# Predictions of a model fitted to DFT

ML-DFT-r2SCAN predicts that the point defect Va(As)^{0} in As4Ca3Pd4 in #71 (As-rich limit) has an E_f (unrelaxed) of 2.40 eV.
ML-DFT-r2SCAN gives the point defect Va(Sr)^{0} in Al2Ba2Sn2Sr in #71 (Sr-rich limit) an E_f (unrelaxed) of 2.44 eV.